These calculated values have been blurred a little, so none is exact

Calculations on N on O's site next to Sn on In's site in bixbyite In2O3 with approximate HSE06 (remark: N_O–Sn_In(+5) has rearranged away from the named sites; the host may rearrange around N_O–Sn_In(+5); N_O–Sn_In(+5) may not be converged; the host may rearrange around N_O–Sn_In(+3)) yield a transition level above valence band (+5/+3) of 0.86 eV. Calculations on a complex of the Ta_Hf substitutional defect and Sc at a site normally held by Hf at nearest-neighbour separation in Hf0.5Zr0.5O2 in hafnia's polar orthorhombic form, with Hf and Zr in alternate (001) planes with approximate HSE06 (remark: some electrons of Sc_Hf–Ta_Hf(-4) may be the host's own; some electrons of Sc_Hf–Ta_Hf(-5) may be the host's own) yield a ε(-4/-5) − E_V of 5.28 eV. With approximate HSE06, we obtain for a complex of Hf on the Al sublattice and Hf on the Al sublattice at nearest-neighbour separation in wurtzite AlN an energy lowering upon pairing, Hf_Al(-1) + Hf_Al(-1) → Hf_Al–Hf_Al(-2) of 1.14 eV. With approximate HSE06, we obtain for the V_Ge-V_Ge complex in diamond-cubic Ge [Fd-3m] (remark: v_Ge–v_Ge(0) may not be converged) a defect-pair binding energy for v_Ge(0) + v_Ge(0) → v_Ge–v_Ge(0) of 1.95 eV.